Estimated by a model fitted to DFT

With estimated r²SCAN+rVV10, we obtain for Rh(111) on top of rhenium trioxide-type ReO₃(110) (remark: this method has passed no lab check, and failed one on pairs that react) a work of separation of 0.88 J/m2.
With estimated r²SCAN+rVV10, we obtain for P21/m Ir4Si5(001) on P4/nmm LaOF(101) (remark: this method failed a lab check: work of separation) a work of separation of 1.58 J/m2.